formula  symmetry  method  valence spin splitting coefficient α [eV Å]
YBiTe3  P21/m, monoclinic  ML-r2SCAN with spin–orbit coupling  0.0000
Al2TlIn2AuCl14  P21  ML-r2SCAN with spin–orbit coupling  0.0993
Sn4PS2Cl  C2, monoclinic  ML-r2SCAN with spin–orbit coupling  0.2288
N16H6Se6  C2/c, monoclinic  ML-r2SCAN with spin–orbit coupling  0.0000
SiGe11H11WS3O7  P-4b2, tetragonal  ML-r2SCAN with spin–orbit coupling  0.1023
CF4O6  P21/c, monoclinic  ML-r2SCAN with spin–orbit coupling  0.0000
BaAlO(BO3)  Pccn, orthorhombic  ML-r2SCAN with spin–orbit coupling  0.0000
Ag2VO3F  P21/c, monoclinic  ML-r2SCAN with spin–orbit coupling  0.0000
C8H16N6S2  C2/c, monoclinic  ML-r2SCAN with spin–orbit coupling  0.0000
Pb6(S2O6)(SO3)2Br4  C2/m, monoclinic  ML-r2SCAN with spin–orbit coupling  0.0000
Sr2BiAlTe5  Cmc21, orthorhombic  ML-r2SCAN with spin–orbit coupling  0.3906
Ba2Gd2GeO7  I-4, tetragonal  ML-r2SCAN with spin–orbit coupling  0.0865
Sr2(CN2)Br2  C2/m, monoclinic  ML-r2SCAN with spin–orbit coupling  0.0000
C22H42Ge2  P-1, triclinic  ML-r2SCAN with spin–orbit coupling  0.0000
C14H18F6N2Th2  P-1, triclinic  ML-r2SCAN with spin–orbit coupling  0.0000
RbLaSiO4  P212121, orthorhombic  ML-r2SCAN with spin–orbit coupling  0.0819
K8GeSb4  Fd-3m, cubic  ML-r2SCAN with spin–orbit coupling  0.0000
ordered SrHf0.75Ti0.25O3  Im-3m, cubic  ML-r2SCAN with spin–orbit coupling  0.0000
K4Na8CdSn12As7  P-1  ML-r2SCAN with spin–orbit coupling  0.0000
BaCeP2  R-3m, rhombohedral  ML-r2SCAN with spin–orbit coupling  0.0000
Rb2GeF2Cl2  P-1, triclinic  ML-r2SCAN with spin–orbit coupling  0.0000
B2WN4  C2/m, monoclinic  ML-r2SCAN with spin–orbit coupling  0.0000
AgCr2F7  Imma, orthorhombic  ML-r2SCAN with spin–orbit coupling  0.0000
Hg3OI4  P213, cubic  ML-r2SCAN with spin–orbit coupling  0.1795
Ag2SnDy2O6  C2/m, monoclinic  ML-r2SCAN with spin–orbit coupling  0.0000
Ra2SiTe2S2  P21/m, monoclinic  ML-r2SCAN with spin–orbit coupling  0.0000
RbBa2PO3NF  P21/c, monoclinic  ML-r2SCAN with spin–orbit coupling  0.0000
C15H12F2N4O  P-1, triclinic  ML-r2SCAN with spin–orbit coupling  0.0000
Al6ZnSbClO14  I212121, orthorhombic  ML-r2SCAN with spin–orbit coupling  0.0546
La(NH3)(H5BN)2  P21/c, monoclinic  ML-r2SCAN with spin–orbit coupling  0.0000
Fr3TeSe2O6F3  P-1, triclinic  ML-r2SCAN with spin–orbit coupling  0.0000
zirconium pyrophosphate  Fddd, orthorhombic  ML-r2SCAN with spin–orbit coupling  0.0000